A fitted model's guesses for known or invented materials (not calculations):

LuInO₃ in Pnma, no. 62 by ML-r2SCAN meta-GGA => electronic contribution to the dielectric constant from r2SCAN 4.35
SrSbAsO6 in P-31c by ML-r2SCAN meta-GGA (remark: without LO-TO splitting) => top zone-centre optical mode 721 cm⁻¹
Mg₂HfO₄ in C2/m, no. 12, Mo incorporated on the Mg sublattice (Mo_Mg), in the growth that favours it most by ML-r2SCAN with HSE06 band edges (remark: further charges may be stable) => ΔHf (EF = E_VBM + Eg/2) -0.17 eV
barium cerate in R3̄c, no. 167, native Ce interstitial (Ceᵢ) by ML-HSE06 hybrid DFT (remark: further charges may be stable) => donor level (+/0) above Ev 3.63 eV
GaSb(110) grown on ZnO(0001)A by ML-r2SCAN+rVV10 (remark: this method failed a lab check) => work of separation (WoS) 1.28 J/m^2
dipotassium oxide in Fm3̄m, no. 225, at 300 K by ML-r2SCAN+rVV10 => κ_lat without phonon-isotope scattering 4.9 W/(m K)
LiZn2F5 in Cmcm by ML-r2SCAN meta-GGA (remark: without LO-TO splitting) => top zone-centre optical mode 554 cm⁻¹
amorphous Sc₄₃Ga₃₃La₂₄ by ML-r2SCAN with HSE06's shift (remark: a learned potential made the glass; this method failed a lab check) => estimated Eg (Tauc) 2.38 eV
(130)-oriented La₃Cu₇In₄ surface in Immm, no. 71 by ML-r2SCAN meta-GGA => WF 3.48 eV
Li₃V₂Ge₃ in P6₃/mcm, no. 193 by ML-r2SCAN+rVV10 => estimated energy band gap 0.00 eV
amorphous S₄₀Se₃₆Ge₁₃Si₁₁ by ML-HSE06 hybrid DFT (remark: a learned potential made the glass) => estimated band gap excluding tail states 2.82 eV
Be₃V₈CuO₂₄ in C222, no. 21 by ML-r2SCAN meta-GGA => estimated energy band gap 1.12 eV
1L ZrSe₂ in contact with Tl(0001) by ML-r2SCAN+rVV10 => unrelaxed work of separation W_sep 0.62 J/m^2
amorphous TeO₂-doped PbO (22 mol% TeO₂) by ML-r2SCAN meta-GGA (remark: a learned potential made the glass) => low-frequency dielectric constant 19.0
(001)-oriented Lu₂WO₆ surface in P4₂/mnm, no. 136, from the bulk band edges by ML-HSE06 hybrid DFT => ionization potential (IP) 5.55 eV
1L GeS in contact with TaN(100) by ML-r2SCAN+rVV10 => unrelaxed work of separation W_sep 2.70 J/m^2